formula  space group  method  density [g/cc]
PrPa$_{2}$Mn$_{2}$NiPC$_{3}$  P$\bar{1}$  ML-r2SCAN  9.1
K$_{2}$HgAcF$_{8}$  P$\bar{1}$  ML-HSE06  5.01
Li4Hf3Se8  R-3m  ML-r2SCAN  6.02
Ti8Fe8Si4NiTe3  Amm2  ML-r2SCAN  6.44